{"formula": "RhNaSn2", "sg": "Cmcm", "xc": "ML-r2SCAN meta-GGA", "transverse sound speed [km/s]": 2.11}
{"formula": "AgCu4(AsO4)3", "sg": "C2/c", "xc": "ML-r2SCAN meta-GGA", "highest longitudinal phonon frequency at gamma [cm-1]": 875}
{"formula": "Cd(IO₃)₂", "sg": "P-3m1", "xc": "ML-r2SCAN+SOC", "valence spin splitting coefficient α [eV Å]": 0.0000}
{"formula": "ZrHfV", "sg": "Imma", "xc": "ML-r2SCAN meta-GGA", "resistivity times mean free path along best axis [×10⁻¹⁶ Ω m²]": 13.9}